These calculated values have been blurred a little, so none is exact

anatase TiO2 (space group I41/amd), N on O's site next to N on O's site / approximate HSE (remark: the host may rearrange around N_O(+3); a level of N_O–N_O may be missing) / complex binding energy (N(O)′ + N(O)^{•••} -> (N(O)-N(O))^{••}, isolated defects minus complex) 4.25 eV
diamond cubic Si, substitutional indium next to the chromium interstitial / approximate HSE / complex binding energy (In(Si)^{×} + Cr(i)^{•} -> (In(Si)-Cr(i))^{•}, isolated defects minus complex) 1.06 eV
wurtzite GaN (space group P6_3mc), calcium incorporated on the gallium sublattice next to zinc incorporated on the gallium sublattice / approximate HSE / complex binding energy (Fermi energy at the conduction band edge, isolated defects minus complex) -0.4 eV
monoclinic HfO2 (space group P2_1/c), fluorine incorporated on the oxygen sublattice next to zirconium incorporated on the hafnium sublattice / approximate HSE / complex binding energy (neutral defects, isolated defects minus complex) 0.3 eV
strontium titanium oxide (SrTiO3) (space group I4/mcm), oxygen-vacancy-assisted migration of oxygen-site carbon, tetragonal, q = 0 / approximate r²SCAN / energy barrier for three-dimensional migration 1.76 eV
A-type La2O3, oxygen divacancy / approximate HSE / complex binding energy (V(O)^{×} + V(O)^{•} -> (V(O)-V(O))^{•}, isolated defects minus complex) 0.27 eV
HfSiO4 (space group I41/amd), N on O's site next to interstitial H / approximate HSE (remark: N_O–H_i(+6) may not be converged; the host may rearrange around N_O–H_i(+6); N_O(+5) may not be converged; the host may rearrange around N_O(+5)) / complex binding energy (Fermi energy at the valence band edge, isolated defects minus complex) -1.3 eV
4H-SiC, oxygen incorporated on the carbon sublattice next to the nitrogen interstitial / approximate HSE (remark: O_C–N_i(0) can rearrange into a lower defect; O_C–N_i can rearrange into a lower defect; N_i can rearrange into a lower defect) / complex binding energy (neutral defects, isolated defects minus complex) 2.92 eV
zinc-blende GaAs (space group F-43m), Ga on As's site next to Mg on Ga's site / approximate HSE / complex binding energy (Fermi energy at the valence band edge, isolated defects minus complex) 0.61 eV
diamond-cubic Ge, substitutional boron next to substitutional nitrogen / approximate HSE / transition level ε(−1/−3) measured down from the CBM -0.57 eV
zirconium oxide (ZrO2) (space group P2_1/c), oxygen-vacancy-assisted migration of oxygen-site sulfur, monoclinic, q = +2 / approximate r²SCAN / migration barrier in the (1 0 0) plane 2.09 eV
zinc-blende CdTe (space group F-43m), In on Cd's site next to In on Cd's site / approximate HSE / complex binding energy (Fermi energy at the valence band edge, isolated defects minus complex) -0.27 eV
wurtzite AlN, germanium incorporated on the aluminum sublattice next to sulfur incorporated on the nitrogen sublattice / approximate HSE / complex binding energy (neutral defects, isolated defects minus complex) 2.5 eV
α-quartz SiO2 (space group P3_221), boron incorporated on the silicon sublattice next to carbon incorporated on the oxygen sublattice / approximate HSE (remark: B_Si–C_O(+3) may not be converged; the host may rearrange around B_Si–C_O(+3)) / transition level ε(+3/+1) measured from the VBM 0.9 eV
alpha-Al2O3 (space group R-3c), Zn on Al's site next to a vacancy of O / approximate HSE (remark: at or just beyond a band edge in HSE06) / transition level ε(−1/−2) measured from the VBM 8.82 eV
zinc-blende InP (space group F-43m), gallium incorporated on the phosphorus sublattice / approximate HSE / transition level ε(0/−1) measured from the VBM 0.3 eV